Neural-network predictions for possibly hypothetical materials:

ordered In0.75Ga0.25Sb (I-42m)
functional: ML-r2SCAN+rVV10
isotopically pure average lattice thermal conductivity at 300 K (r2SCAN, BTE): 11.6 W/m-K

Na6(SeO4)2BrF (C2), absolute temperature 300 K
functional: ML-r2SCAN meta-GGA
monoisotopic lattice thermal conductivity: 0.94 W/m-K

Sr2SnGeSe4 (P2/m), absolute temperature 300 K
functional: ML-r2SCAN+rVV10
monoisotopic lattice thermal conductivity: 1.14 W/m-K

Mg7Si2Bi2 (R-3m)
functional: ML-r2SCAN meta-GGA
isotopically pure average lattice thermal conductivity at 300 K (r2SCAN, BTE): 1.58 W/m-K

YMoO4 (C2/c), absolute temperature 300 K
functional: ML-r2SCAN+U
monoisotopic lattice thermal conductivity: 5.7 W/m-K

BeCdSe2 (I-42d)
functional: ML-r2SCAN meta-GGA
isotopically pure average lattice thermal conductivity at 300 K (r2SCAN, BTE): 7.8 W/m-K

SrAlF5 (P2_12_12_1), absolute temperature 300 K
functional: ML-r2SCAN meta-GGA
monoisotopic lattice thermal conductivity: 1.73 W/m-K

ordered Ga0.75Al0.25Sb (P-43m), absolute temperature 300 K
functional: ML-r2SCAN+rVV10
monoisotopic lattice thermal conductivity: 39 W/m-K

RaBa2O3 (P-3m1)
functional: ML-r2SCAN meta-GGA
isotopically pure average lattice thermal conductivity at 300 K (r2SCAN, BTE): 1.91 W/m-K

KHgS (Cmcm), at 300 K
functional: ML-r2SCAN+rVV10
monoisotopic lattice thermal conductivity: 1.14 W/m-K

Rb2PdPtS3 (Fmmm)
functional: ML-r2SCAN+rVV10
isotopically pure average lattice thermal conductivity at 300 K (r2SCAN, BTE): 1.96 W/m-K

MoSiAs2S (P3m1), temperature: 300
functional: ML-r2SCAN+rVV10
isotopically pure average lattice thermal conductivity at 300 K (r2SCAN, BTE): 45 W/m-K

AgBiMo2O8 (I-4), absolute temperature 300 K
functional: ML-r2SCAN meta-GGA
monoisotopic lattice thermal conductivity: 1.11 W/m-K

Mg2NbBO6 (Pnma), absolute temperature 300 K
functional: ML-r2SCAN meta-GGA
monoisotopic lattice thermal conductivity: 7.9 W/m-K

Mg5Ge3O11 (P-1), absolute temperature 300 K
functional: ML-r2SCAN meta-GGA
monoisotopic lattice thermal conductivity: 6.8 W/m-K

Ba3Fe2WO9 (P63mc), at 300 K
functional: ML-r2SCAN+U
monoisotopic lattice thermal conductivity: 2.85 W/m-K

AcAl2Cu4BiSe4S4 (P-1)
functional: ML-r2SCAN meta-GGA
isotopically pure average lattice thermal conductivity at 300 K (r2SCAN, BTE): 0.85 W/m-K

CaCu2S2 (I41/amd)
functional: ML-r2SCAN+rVV10
isotopically pure average lattice thermal conductivity at 300 K (r2SCAN, BTE): 2.14 W/m-K

SrSeO3 (Pnma), absolute temperature 300 K
functional: ML-r2SCAN meta-GGA
monoisotopic lattice thermal conductivity: 3.07 W/m-K

Zn2InGaS5 (Cmc2_1), absolute temperature 300 K
functional: ML-r2SCAN meta-GGA
monoisotopic lattice thermal conductivity: 5.2 W/m-K

KNaAl2H8 (P2_1/m), temperature: 300
functional: ML-r2SCAN meta-GGA
isotopically pure average lattice thermal conductivity at 300 K (r2SCAN, BTE): 1.36 W/m-K

Ba4YBi2NbO12 (P2/m)
functional: ML-r2SCAN meta-GGA
isotopically pure average lattice thermal conductivity at 300 K (r2SCAN, BTE): 1.52 W/m-K

Fe2CdP8 (P1)
functional: ML-r2SCAN+rVV10
isotopically pure average lattice thermal conductivity at 300 K (r2SCAN, BTE): 10.6 W/m-K

Na2ZnSiSSe3 (Cm), absolute temperature 300 K
functional: ML-r2SCAN meta-GGA
monoisotopic lattice thermal conductivity: 1.12 W/m-K